These calculated values have been blurred a little, so none is exact.

For the segregation energy (from the interior of Si) of a substitutional Sb impurity (Ge or Si site) at the Si0.75Ge0.25-on-Si(001) interface (1.69×10¹⁴ per cm²) (remark: the alloy is an ordered stand-in), approximate r²SCAN yields 0.0 eV.
Result for the antimony dopant replacing germanium at site 4 of atomic plane 3 (coordinated by 2 Ge and 2 Si) at the interface between Si0.5Ge0.5 and amorphous Ti0.33(Si,Ge)0.67, sample 1, approximate r2SCAN (VASP, relaxed, spin orbit: False) level, segregation energy from the bulk: about -0.52 eV.
Our approximate HSE estimate of the transition level below conduction band (+2/+1) for the La-Si pair (La_Zr–Si_Zr) in monoclinic zirconia (No. 14) (remark: the host may rearrange around La_Zr–Si_Zr(+1); the host may rearrange around La_Zr–Si_Zr(+2)) is about 4.43 eV.
Modelling the Y-Cu pair (Y_Hf–Cu_i) in monoclinic hafnium oxide (No. 14) with approximate HSE, one finds that the binding energy (positive if they attract) (between neutral defects) is 4.70 eV.
Result for a substitutional Zn impurity (Ge or Si site) at the Si0.5Ge0.5-on-Si(110) interface (1.19×10¹⁴ per cm²) (remark: the alloy is an ordered stand-in), approximate r²SCAN level, energy relative to the main interface site (in place of Ge, in the first atomic layer of Si0.5Ge0.5): about 0.1 eV.
Turning to 1L-MoTeSe/1L-WSeS (remark: this method failed a lab check: barrier for holes), the approximate r2SCAN+rVV10 with HSE06 band edges hole barrier from the lower sheet into the upper amounts to about -0.4 eV.
Entry for P on Ge's site next to interstitial F in diamond-cubic Ge (Fd-3m): approximate HSE binding energy (positive if they attract) (between neutral defects) = about 1.44 eV.
The short answer is that the approximate r²SCAN top of the highest hop in which the guest moves for Sc migration by the vacancy mechanism in CaF2 (Fm-3m, fluorite-type, on Ca's site, paired with a vacancy of Ca, charge -1) is about 2.05 eV.
Approximate HSE binding energy (positive if they attract) (Fermi level at mid-gap) for the Cd-N pair (Cd_In–N_P) in InP (indium phosphide): 0.3 eV.
Using approximate r2SCAN+rVV10 with HSE06 band edges, we find that the valence offset (film less substrate) for F-43m ScPdSb(110) on P42/mnm MgF2(110) is about 7.5 eV.
The value we adopt for the approximate r²SCAN segregation energy (from the interior of GaAs) of Cu as an interstitial at the interface of Al0.25Ga0.75As on GaAs(001) (0.78×10¹⁴ per cm²) is about -0.19 eV.
System: the Zn-vacancy pair (Zn_Ga–V_Sb) in GaSb (gallium antimonide); functional: approximate HSE; transition level above valence band (+2/0): -0.12 eV.
Our approximate r2SCAN+rVV10 with HSE06 band edges estimate of the electron barrier for rhombohedral PdCoO2 (01-12) on orthorhombic SrBi2Ta2O9 (110) (remark: this method failed a lab check: a barrier's change between two metals on one substrate) is about 0.7 eV.
For a system consisting of Ag migration by the vacancy mechanism in Nb (Im-3m, bcc, on Nb's site, paired with a vacancy of Nb), the approximate r²SCAN activation energy of diffusion is about 3.15 eV.
When Al0.25Ga0.75N on (0001) GaN with Bi substitution for N at the interface (2.85×10¹⁴ per cm²) is treated with approximate HSE, the partition energy (inside Al0.25Ga0.75N less inside GaN) is about 0.54 eV.
The short answer is that the approximate HSE06+SOC electron barrier from the first layer into the second for InAs0.25P0.75/InP on In0.8125Ga0.1875P(001) is about 0.0 eV.
Question: For the B-Li pair (B_Al–Li_Al) in AlN (aluminum nitride), what is the binding energy (positive if they attract) (B_Al(0) + Li_Al(-2) → B_Al–Li_Al(-2)) in approximate r²SCAN? Answer: 0.3 eV.
What does approximate r2SCAN+rVV10 with HSE06 band edges give for the conduction offset (film less substrate) of a rhombohedral CuAlO2 (01-12)/cubic AlAs (110) stack? about 0.26 eV.
